Surrogate-model predictions

rubidium iodide (110) [Fm-3m] deposited on bismuth vanadate (010) [C2/c] by surrogate r²SCAN+rVV10 → work of interfacial separation 0.35 J/m^2
zirconium(0001) deposited on potassium chloride (110) by surrogate r²SCAN+rVV10 (remark: this method failed a lab check: a work of adhesion's change between two substrates) → work of separation (WoS) 0.86 J/m^2